However they are worded, all statements below give machine-learned estimates of the named method's results, not calculations or measurements. Some random noise has been added.

Estimated HSE06 binding energy (positive if they attract) (between neutral defects) for a vacancy of Sn next to Re on Sn's site in α-SnO: 1.5 eV.
Estimated HSE06 predicts the pairing energy (isolated neutral defects minus neutral pair, positive if bound) for the O adatom as a nearest neighbour of one Pt atom adsorbed on the sheet in monolayer WSe2 to be about 2.17 eV.
Our estimated r2SCAN estimate of the interfacial dopant segregation energy for the Mn_i defect sitting between the NbSi2 (CrSi2 type) film and the Ge(110) surface (remark: an idealized interface) is about -3.38 eV.
The table lists the estimated HSE06 binding energy E$_b$ (neutral defects, positive means attraction) for an aluminum-on-silicon substitution complexed with a barium-on-silicon substitution (Al$_{Si}$–Ba$_{Si}$) in β-Si$_3$N$_4$ as -1.0 eV.
Method: estimated HSE06; property: binding energy (positive if they attract) (between neutral defects); structure: the (Mnᵢ–La(Cd)) defect complex in cadmium telluride (CdTe); value: about 1.0 eV.
At the estimated r2SCAN level, the segregation energy (final minus initial energy as the dopant leaves the semiconductor interior for the best interface site) for C occupying one Ge site in the interfacial region of Li/Ge(001) (remark: an idealized interface) is -1.1 eV.
The association energy for neutral pair from neutral constituents (energy cost of separating the pair) for a vacancy of N next to interstitial Pt in wurtzite AlN (P63mc), according to estimated HSE06, is 6.9 eV.
Next is Ag(111) deposited over Al impurities at 1.2e15 cm⁻² on OsO2(101) (rutile type) (remark: this method has passed no lab check, and failed one on pairs that react), where estimated r²SCAN+rVV10 puts the relaxed work of adhesion at 2.46 J/m^2.
For Nb substituting for Si complexed with a Zr vacancy in tetragonal O$_{4}$SiZr (I4$_{1}$/amd, #141), the association energy for neutral pair from neutral constituents (positive means attraction) expected from estimated HSE06 is about 6.0 eV.
Density functional theory with estimated HSE06 puts the binding energy of the complex for neutral pair from neutral constituents (energy released on pairing) for the tungsten–hafnium complex (W_Si–Hf_i) in zinc-blende GeSi (chemically ordered alloy) at about 2.2 eV.
With the estimated HSE06 functional, the binding energy (positive if they attract) (between neutral defects) for In on Ga's site next to interstitial Sc in zinc-blende GaAs (F-43m) works out to about 0.7 eV.
System: O on Ge's site next to interstitial Mo in diamond-cubic Ge (Fd-3m); functional: estimated HSE06; binding energy (positive if they attract) (between neutral defects): about 2.7 eV.
For an overlayer of Cr(110) on VC(001) (rock salt type) with S at 9.1 atoms per nm² at the buried interface (remark: not checked against measurements), the separation energy per unit area (after relaxation, impurity kept on the side that minimizes the energy) expected from estimated r2SCAN is 0.14 J/m^2.
System: the C_{O}–Mo_{Ti} center in tetragonal TiSrO₃ (#140); functional: estimated HSE06; pairing energy for neutral defects (energy cost of separating the pair): 2.1 eV.
